Estimates, from a fitted model

At room temperature the ML-estimated Debye temperature Θ_D of Ru$_{0.9}$Zr$_{0.1}$ is approximately 450 K.
At room temperature the ML-estimated Debye temperature Θ_D of Fe0.81Co0.19Sb2S4 is approximately 240 K.
At room temperature the ML-estimated Debye temperature Θ_D of Fe$_{1.8}$Ru$_{0.2}$P is approximately 450 K.
At room temperature the ML-estimated Debye temperature Θ_D of hexagonal Ir$_3$Ca$_7$ (P6$_3$mc, no. 186) is approximately 200 K.
At room temperature the ML-estimated Debye temperature Θ_D of tetragonal CdAg$_2$Br$_4$ (I-4, no. 82) is approximately 110 K.
At room temperature the ML-estimated Debye temperature Θ_D of Ir$_7$Sm$_3$Sb$_4$ is approximately 230 K.
At room temperature the ML-estimated Debye temperature Θ_D of YbTm$_3$B$_{12}$As$_2$Rh$_{14}$ is approximately 400 K.
At room temperature the ML-estimated Debye temperature Θ_D of LaCu$_{0.97}$Sb$_{1.99}$As$_{0.01}$ is approximately 230 K.
At room temperature the ML-estimated Debye temperature Θ_D of tetragonal Mn$_{2.0425}$B$_2$Ir$_5$W$_{0.1075}$ (P4/mbm, no. 127) is approximately 290 K.
At room temperature the ML-estimated Debye temperature Θ_D of rhombohedral Ge$_{0.9}$Sn$_{0.1}$Te (R3m, no. 160) is approximately 210 K.